These calculated values have been blurred a little, so none is exact.

Estimated binding energy of the complex for E_F at midgap (positive if bound) for an oxygen–silicon divacancy (V_O–V_Si) in quartz (SiO₂) (P3₂21, no. 154) (approximate HSE06): about 5.3 eV.
We consider a-Mo₀.₃₃Si₀.₆₇/Si (contact sample 2, dopant: Sn_Si, plane 2, site 1, NN: 4 Si), for which the approximate HSE06 (Ansatz, unrelaxed, k points: 2, spin orbit: False) electron SBH shift is about 0.0 eV.
Entry for the FeAl₆ (001) (Cmcm)/AlNbO₄ (001) (C2/m) contact (remark: this method failed a lab check: a barrier's change between two metals on one substrate): approximate r2SCAN+rVV10 with HSE06 band edges hole barrier height = 4.8 eV.
The upper bound on the 3D migration barrier for Heᵢ migration in rhombohedral YOF (net charge 0), according to approximate r2SCAN, is 2.34 eV.
Note on the fluorine–nitrogen complex (F_O–N_O) in MgO (remark: F_O–N_O(+4) may not be converged): binding energy of the complex for F_O• + N_O••• -> (F_O–N_O)•••• (positive if bound) with approximate PBE0 is about -0.8 eV.
Based on approximate r2SCAN, the donor level (+1/0) above E_v for the boron–silicon complex (B_N–Si_B) in h-BN is estimated at 1.31 eV.
With the approximate HSE06 functional, the binding energy of the complex for neutral pair from neutral constituents (positive if bound) for the fluorine–nitrogen complex (F_O–N_O) in β-Ga₂O₃ works out to about 2.7 eV.
The table lists the approximate r2SCAN average segregation energy per defect for a (112̄2) grain boundary in Ru with O at interstitial site 1 and vacancies at both the expanded site and the compressed site as about -1.52 eV.
The table lists the approximate r2SCAN with HSE06 band edges electron barrier height for HfZn₂ on top of InAs (001) (remark: this method failed its lab check) as -0.44 eV.
Evaluating the ΔE_v (bottom layer relative to the top layer) for a WSeS/HfSSe van der Waals heterostructure (remark: this method failed a lab check: barrier for holes) with approximate r2SCAN+rVV10 with HSE06 band edges gives -0.03 eV.
Checked the approximate HSE06 2D migration barrier in the (0 0 1) plane for Asᵢ migration in hexagonal La₂O₃ (singly negative) (remark: The lowest form's or the saddle's largest moves, in the smaller cell and then in HSE06, add up to over 0.8 Å, so HSE06's value is less sure) and got 0.56 eV.
As for migration of the In_Y–V_Y pair in rhombohedral YOF (triply negative), the highest saddle-point energy for solute jumps with approximate HSE06 comes out at 1.97 eV.
If approximate HSE06 is used for Te_P at the In₀.₅Al₀.₅P/In₀.₅Ga₀.₅P(001) interface (1.55 × 10¹⁴ atoms per square centimeter), the resulting relative energy (substituting for P in atomic layer 3 of In₀.₅Ga₀.₅P, vs. main interface site) is -0.02 eV.
The binding energy of the complex for Mg_Zr′′ + Nb_Zr× -> (Mg_Zr–Nb_Zr)′′ (positive if bound) for Mg on Zr's site next to Nb on Zr's site in monoclinic ZrO2 (P21/c), according to approximate HSE06, is 0.0 eV.
